Machine-learning estimates, not calculations

## 4H-SiC in P6₃mc, hexagonal, defect pair of a Sb atom occupying a C lattice site and a F interstitial
ML-HSE06 results
remark: shallow levels aren't counted
charge-state transition level (2+/+) under the CBM: 2.62 eV

## ferroelectric orthorhombic HfO₂, defect pair of a W atom occupying a Hf lattice site and an O vacancy
estimated HSE06 results
binding energy for W_Hf[3−] + V_O[0] → (W_Hf–V_O)[3−] (energy cost of separating the pair): 1.66 eV